Machine-learning estimates, not calculations

With estimated HSE06, we obtain for a manganese dopant on a hafnium site paired with a cadmium dopant on a hafnium site in m-HfO2 a binding energy (positive if they attract) (Cd_Hf(-2) + Mn_Hf(0) → Cd_Hf–Mn_Hf(-2)) of 0.26 eV.
Calculations on an yttrium dopant on a zirconium site paired with a barium dopant on a zirconium site in monoclinic ZrO2 (space group P2_1/c) with ML-predicted HSE06 (remark: shallow levels aren't counted) yield a transition level above valence band (0/-1) of 0.82 eV.